Calculated results with some random noise added

monoclinic HfO2 [P21/c], Sc on Hf's site next to Sc on Hf's site | approximate HSE06 (remark: the host may rearrange around Sc_Hf–Sc_Hf(+2); the host may rearrange around Sc_Hf–Sc_Hf(+1)) | depth of the +2/+1 level below the CBM: 5.24 eV
silicon, Al_Si-N_Si pair | approximate HSE06 (remark: at or just beyond a band edge in HSE06) | transition level above valence band (-1/-2): 1.54 eV
4H-SiC, V_Si vacancy beside a N_C substitution | approximate HSE06 (remark: N_C–v_Si can rearrange into a lower defect; v_Si can rearrange into a lower defect) | pair binding energy at total charge +1: 0.4 eV
α-Al2O3 [R-3c], nearest-neighbour configuration of a single O interstitial and Ga on the Al sublattice | approximate HSE06 | pair binding energy (Ga_Al(0) + O_i(-2) → Ga_Al–O_i(-2)): 0 eV